Machine-learning estimates, not calculations

Within estimated HSE06, H on Si's site next to interstitial Co in 3C-SiC (remark: shallow levels aren't counted) is found to have a ε(+1/0) above the valence band maximum of 1.21 eV. Interstitial Na beside an In atom occupying a Ga site in α-GaN was studied in surrogate HSE06, where its binding energy (positive if they attract) (In_Ga(0) + Na_i(+1) → In_Ga–Na_i(+1)) equals 0.07 eV. Within surrogate HSE06, carbon replacing a sulfur atom next to zinc replacing a molybdenum atom in 2H-MoS2 (remark: shallow levels aren't counted) is found to have a ε(0/-1) referenced to the valence band edge of 0.61 eV. Within estimated HSE06, P at an O site next to an Y atom occupying an Al site in α-Al2O3 (remark: shallow levels aren't counted) is found to have a transition level above valence band (0/-1) of 3.85 eV. Within ML-HSE06, substitutional tin on the silicon sublattice paired with a nitrogen vacancy in beta-Si3N4 (remark: shallow levels aren't counted) is found to have a ε(-1/-3) − E_V of 4.58 eV. The Cr interstitial and one O atom in an interstitial position side by side in HfO2 (space group Pca21) was studied in ML-HSE06, where its binding energy (positive if they attract) (Cr_i(+3) + O_i(-2) → Cr_i–O_i(+1)) equals 1.78 eV. Within ML-predicted HSE06, the Ag_Si-Mn_i pair in silicon (remark: shallow levels aren't counted) is found to have a charge transition level (0/-1) below the conduction band minimum of 0.17 eV. A nearest-neighbor pair of N on the Ge site and Mn at a Ge site in alpha-Ge was studied in ML-predicted HSE06, where its binding energy of the pair in charge state -2 equals 0.97 eV. Within ML-estimated r2SCAN, N in interstitial configuration in charge state +1 in SiO2 (α-quartz) is found to have a hopping barrier for long-range diffusion of 1.38 eV. Within ML-estimated HSE06, substitutional Na on the In sublattice beside Mn on the In site in zinc-blende InP (space group F-43m) (remark: shallow levels aren't counted) is found to have a -2/-3 thermodynamic level below the CBM of 0.18 eV. Cl hopping via vacancies in ZrO2 (space group P21/c) (monoclinic, on O's site, paired with a vacancy of O, charge -1) was studied in ML-r2SCAN, where its energy barrier for diffusion (excluding formation) equals 2.99 eV. Within ML-HSE06, a complex of Mo at a Hf site and substitutional Re on the Si sublattice in hafnon (HfSiO4) (remark: shallow levels aren't counted) is found to have an energy of the 0/-1 transition below the conduction band bottom of 2.44 eV. Within surrogate HSE06, Ti at a site normally held by Ga with the Fe-on-Ga substitution as its nearest neighbour in β-Ga2O3 is found to have a complex binding energy with E_F at the conduction band's bottom of 0.04 eV. Within ML-estimated HSE06, Ru interstitial carrying total charge +4 in wurtzite BeO is found to have a migration energy of 2.92 eV. Within surrogate HSE06, As on In's site next to I on O's site in bixbyite In2O3 (remark: shallow levels aren't counted) is found to have a transition level for +5/+3 relative to the VBM of 0.22 eV. Within surrogate r2SCAN, Rh-site Au with an adjacent Rh vacancy in Rh (space group Fm-3m) (fcc) is found to have a long-range migration barrier of 1.78 eV. Within ML-estimated HSE06, the Te_N-V_N complex in wurtzite AlN (remark: shallow levels aren't counted) is found to have a +3/+2 level, VBM-referenced of 0.51 eV. Within ML-estimated HSE06, copper replacing a gallium atom paired with substitutional phosphorus on the arsenic sublattice in zinc-blende GaAs (remark: shallow levels aren't counted) is found to have a 0/-1 thermodynamic level (from VBM) of 0.22 eV. The F_N-P_B complex in zinc-blende BN was studied in estimated HSE06 (remark: shallow levels aren't counted), where its (+2/+1) level measured from the valence band maximum equals 3.38 eV. A nearest-neighbor pair of W at a Ti site and Al in place of one Ti atom in rutile TiO2 was studied in ML-estimated HSE06, where its binding energy of the pair in charge state +1 equals 0.19 eV. Within estimated HSE06, the nearest-neighbour configuration of substitutional Sn on the La site and an extra N atom between lattice sites in A-La2O3 is found to have a neutral binding energy of 2.44 eV. A complex of Se substituting for O and Al at a site normally held by Si at nearest-neighbour separation in Si2N2O (space group Cmc21) was studied in surrogate HSE06 (remark: shallow levels aren't counted), where its transition level above valence band (0/-1) equals 2.18 eV. Within estimated HSE06, migration of interstitial Fe in ZnO (space group P63mc) (wurtzite, charge +3) is found to have a migration enthalpy of 0.95 eV. Within ML-estimated HSE06, the Ag-on-Ga substitution with substitutional Ca on the Ga site as its nearest neighbour in crystalline InGaZnO4, with Ga and Zn ordered in rows is found to have an energy gain upon Ag_Ga(0) + Ca_Ga(-1) → Ag_Ga–Ca_Ga(-1) of 0.26 eV.